Approximate values from a learned model for possibly hypothetical materials (not calculations).

formula, symmetry, system, method, remark, ionization energy [eV]
monoclinic NaNb₃O₈(001), P2/m, from the bulk band edges, ML-r2SCAN, -, 7.52
orthorhombic SmHO(010), Immm, from the bulk band edges, ML-HSE06, 4f levels left out, 5.84
rhombohedral C₁₈H₁₄O₂(11-20), R3m, from the bulk band edges, ML-r2SCAN, -, 5.47
triclinic PdZr₁₅O₃₂(111), P1, from the bulk band edges, ML-r2SCAN, -, 6.74
monoclinic CaCeHfBe₄N₆(021), Cm, from the bulk band edges, ML-r2SCAN, -, 3.85
LiLa2RuO6, P21/c, "(010) surface, from the bulk band edges", ML-HSE06, -, 6.60
orthorhombic AgBi₃O₅(100), Pmm2, from the bulk band edges, ML-r2SCAN, -, 4.71
orthorhombic InMoO₄(010), Cmmm, from the bulk band edges, ML-HSE06, -, 6.50